At the ML-r2SCAN+rVV10 level, amorphous HfO2-TeO2-La2O3-ZrO2 (molar ratio 39.3:24.7:12.4:23.6) (remark: a learned potential made the glass) shows a formation energy of -3.1 eV/atom.
At the ML-r2SCAN+rVV10 level, amorphous Sb37Te28Ge35 (remark: a learned potential made the glass) shows a formation energy of 0.1 eV/atom.
At the ML-r2SCAN+rVV10 level, amorphous Ta85Se15 oxide (remark: a learned potential made the glass) shows a formation energy of -2.8 eV/atom.
According to ML-DFT (r2SCAN), amorphous Co66Bi20Si14 (remark: a learned potential made the glass) has a formation energy of 0.1 eV/atom.
At the ML-r2SCAN+rVV10 level, amorphous B80Si20 at 2.350 g/cm³ (remark: a learned potential made the glass) shows a formation energy of 0.3 eV/atom.
At the ML-r2SCAN+rVV10 level, amorphous Sr61Hf23Ta16 oxide (remark: a learned potential made the glass) shows a formation energy of -3.3 eV/atom.
At the ML-r2SCAN+rVV10 level, amorphous Al17Ag23S45Se15 (remark: a learned potential made the glass) shows a formation energy of -0.5 eV/atom.
At the ML-DFT (r2SCAN) level, amorphous N75Nb19Si6 (remark: a learned potential made the glass) shows a formation energy of -0.7 eV/atom.
According to ML-DFT (r2SCAN), amorphous Pt38P36Co21Al5 (remark: a learned potential made the glass) has a formation energy of -0.4 eV/atom.
At the ML-DFT (r2SCAN) level, amorphous Ni50N44P6 (remark: a learned potential made the glass) shows a formation energy of 0.1 eV/atom.
According to ML-r2SCAN+rVV10, amorphous Si34Al27Zr22Ti17 oxide (remark: a learned potential made the glass) has a formation energy of -3.2 eV/atom.
At the ML-r2SCAN+rVV10 level, amorphous Te45Sb38C17 (remark: a learned potential made the glass) shows a formation energy of 0.0 eV/atom.
According to ML-r2SCAN+rVV10, amorphous Al0.68Ca0.25Si0.07O1.08N0.22 (remark: a learned potential made the glass) has a formation energy of -2.9 eV/atom.
At the ML-r2SCAN+rVV10 level, amorphous ZrO2-TiO2-La2O3-HfO2 (molar ratio 54.8:23.7:7.5:14) (remark: a learned potential made the glass) shows a formation energy of -3.6 eV/atom.
According to ML-r2SCAN+rVV10, amorphous C52Si48 (mass density 2.512 g cm⁻³) (remark: a learned potential made the glass) has a formation energy of 0.3 eV/atom.
According to ML-r2SCAN+rVV10, amorphous Ge27Se20Sn19S34 (remark: a learned potential made the glass) has a formation energy of -0.3 eV/atom.
At the ML-r2SCAN+rVV10 level, amorphous W49B27N24 oxide (remark: a learned potential made the glass) shows a formation energy of -2.1 eV/atom.
At the ML-r2SCAN+rVV10 level, amorphous TiO2-PbO-Nb2O5 (molar ratio 54.4:43.1:2.6) (remark: a learned potential made the glass) shows a formation energy of -2.6 eV/atom.
According to ML-r2SCAN+rVV10, amorphous Ta2O5-HfO2-TiO2-ZrO2 (molar ratio 36.1:28.6:25.9:9.5) (remark: a learned potential made the glass) has a formation energy of -3.3 eV/atom.
At the ML-r2SCAN+rVV10 level, amorphous SnO2-ZnO-In2O3 (39.8 mol% ZnO and 4.7 mol% In2O3, balance SnO2) (remark: a learned potential made the glass) shows a formation energy of -1.7 eV/atom.
At the ML-r2SCAN+rVV10 level, amorphous Al51La37Hf8Y4 oxynitride with 95% N (remark: a learned potential made the glass) shows a formation energy of -1.7 eV/atom.
At the ML-r2SCAN+rVV10 level, amorphous S46Lu26Ge17Se11 (remark: a learned potential made the glass) shows a formation energy of -1.2 eV/atom.
At the ML-r2SCAN+rVV10 level, amorphous Se85Ti15 (remark: a learned potential made the glass) shows a formation energy of -0.3 eV/atom.
At the ML-r2SCAN+rVV10 level, amorphous Ta2O5-ZrO2-Y2O3 (molar ratio 32.3:49.6:18) (remark: a learned potential made the glass) shows a formation energy of -3.4 eV/atom.
At the ML-r2SCAN+rVV10 level, amorphous ZnO-SnO2-MgO-In2O3 (molar ratio 35:28.4:27.3:9.3) (remark: a learned potential made the glass) shows a formation energy of -2.0 eV/atom.
At the ML-DFT (r2SCAN) level, amorphous Fe48Co37Zr15 (remark: a learned potential made the glass) shows a formation energy of 0.0 eV/atom.
According to ML-DFT (r2SCAN), amorphous Ta68La16B10Cu6 (remark: a learned potential made the glass) has a formation energy of 0.2 eV/atom.
At the ML-r2SCAN+rVV10 level, amorphous C45H23Sn24N8 at 2.375 g/cm³ (remark: a learned potential made the glass) shows a formation energy of 0.2 eV/atom.
According to ML-r2SCAN+rVV10, amorphous Al0.48B0.28Ti0.24O0.88N0.49 (remark: a learned potential made the glass) has a formation energy of -2.4 eV/atom.
According to ML-r2SCAN+rVV10, amorphous Zr39Hf36Si15Mo10 oxynitride with 30% N (remark: a learned potential made the glass) has a formation energy of -2.8 eV/atom.
At the ML-r2SCAN+rVV10 level, amorphous La0.94Al0.06O0.6N0.6 (remark: a learned potential made the glass) shows a formation energy of -2.4 eV/atom.
At the ML-r2SCAN+rVV10 level, amorphous Al54Hf24Sr19Co3 oxide (remark: a learned potential made the glass) shows a formation energy of -3.4 eV/atom.